Machine-learning estimates, not calculations

estimated HSE06 hybrid DFT run on monoclinic HfO2 (P2_1/c), B substitutional on Hf paired with a Ta substitutional on Hf finished: binding energy of the complex for B_Hf (q = -1) + Ta_Hf (q = 0) → (B_Hf–Ta_Hf) (q = -1) (energy cost of separating the pair) = 0.32 eV